Estimates from a network trained on simulations for possibly hypothetical materials (not first-principles results):

Calculations on orthorhombic Mg2Pt5Au (#55) with ML-r²SCAN yield an interband ε2 (1 eV) of 34.5. With ML-r²SCAN, we obtain for tetragonal MnInSn (#129) an interband ε2 (1 eV) of 48.5. With ML-r²SCAN, we obtain for SrPdAs (P63/mmc) an interband ε2 (1 eV) of 4.79. With ML-r²SCAN, we obtain for orthorhombic Rh2CuSi (#59) an interband ε2 (1 eV) of 27.0. With ML-r²SCAN, we obtain for BaLaIn4 (F-43m) an interband ε2 (1 eV) of 45.1. Calculations on monoclinic Ag2Zn8Al (#12) with ML-r²SCAN yield an interband ε2 (1 eV) of 59. With ML-r²SCAN, we obtain for orthorhombic Li2Dy3Ga3Au (#62) an interband ε2 (1 eV) of 34.1. With ML-r²SCAN, we obtain for HfCoSi2 (Cmcm) an interband ε2 (1 eV) of 24.6. Calculations on tetragonal Hf2Ta2Ir (#139) with ML-r²SCAN yield an interband ε2 (1 eV) of 39.0. With ML-r²SCAN, we obtain for orthorhombic Ce7Gd8UI4 (#59) an interband ε2 (1 eV) of 32.1. Calculations on monoclinic SrCa2YCu4 (#10) with ML-r²SCAN yield an interband ε2 (1 eV) of 19.7. With ML-r²SCAN, we obtain for triclinic Au5Ga2In2 (#2) an interband ε2 (1 eV) of 53.7. Calculations on trigonal Sr2MgSc3V6Ga2Rh4 (#164) with ML-r²SCAN yield an interband ε2 (1 eV) of 34.7. Calculations on hexagonal ZrVB3MoRh3 (#194) with ML-r²SCAN yield an interband ε2 (1 eV) of 42.3. With ML-r²SCAN, we obtain for ScNbBC (Cmcm) an interband ε2 (1 eV) of 18.7. With ML-r²SCAN, we obtain for Y4ZnSi3 (Pmm2) an interband ε2 (1 eV) of 20.7.